a-HfO2 covered by crystalline ZrAlN2 | ML-r²SCAN (remark: a learned potential made the glass; this method failed a lab check) | Φ_m,eff: 3.41 eV
a-Al2O3 covered by Ga3Si | ML-r²SCAN (remark: a learned potential made the glass; this method failed a lab check) | Φ_m,eff: 3.99 eV
a-Al2O3 covered by Pt3Os | ML-r²SCAN (remark: a learned potential made the glass; this method failed a lab check) | Φ_m,eff: 5.19 eV
a-ZrO2 covered by crystalline Ti3Ta, interfacial oxygen 2 nm⁻² | ML-r²SCAN (remark: a learned potential made the glass; this method failed a lab check) | Φ_m,eff: 3.58 eV
a-HfO2 covered by crystalline Ta3ZnN4, interfacial oxygen 4.5 nm⁻² | ML-r²SCAN (remark: a learned potential made the glass; this method failed a lab check) | Φ_m,eff: 4.62 eV
a-ZrO2 covered by Ag3Ca | ML-r²SCAN (remark: a learned potential made the glass; this method failed a lab check) | Φ_m,eff: 3.59 eV
Ru3Co on amorphous ZrO2 with 4.5 O/nm² between them | ML-r²SCAN (remark: a learned potential made the glass; this method failed a lab check) | Φ_m,eff: 4.95 eV
Ta3Al on amorphous ZrO2 with 7 O/nm² between them | ML-r²SCAN (remark: a learned potential made the glass; this method failed a lab check) | Φ_m,eff: 3.87 eV
a-HfSiO4 covered by Hf3Be, interfacial oxygen 7 nm⁻² | ML-r²SCAN (remark: a learned potential made the glass; this method failed a lab check) | Φ_m,eff: 3.81 eV
a-ZrO2 covered by largely disordered CrHf, interfacial oxygen 2 nm⁻² | ML-r²SCAN (remark: a learned potential made the glass; this method failed a lab check) | Φ_m,eff: 3.52 eV
crystalline Ni3Mo on amorphous HfO2 with 4.5 O/nm² between them | ML-r²SCAN (remark: a learned potential made the glass; this method failed a lab check) | Φ_m,eff: 4.86 eV
crystalline Ta3HfN4 on amorphous HfO2 | ML-r²SCAN (remark: a learned potential made the glass; this method failed a lab check) | Φ_m,eff: 4.45 eV
a-HfO2 covered by CdZr | ML-r²SCAN (remark: a learned potential made the glass; this method failed a lab check) | Φ_m,eff: 3.54 eV
a-ZrO2 covered by FeTi | ML-r²SCAN (remark: a learned potential made the glass; this method failed a lab check) | Φ_m,eff: 3.78 eV
a-HfO2 covered by crystalline IrNb, interfacial oxygen 7 nm⁻² | ML-r²SCAN (remark: a learned potential made the glass; this method failed a lab check) | Φ_m,eff: 4.64 eV
a-ZrO2 covered by crystalline Mo3ZrC4 | ML-r²SCAN (remark: a learned potential made the glass; this method failed a lab check) | Φ_m,eff: 4.05 eV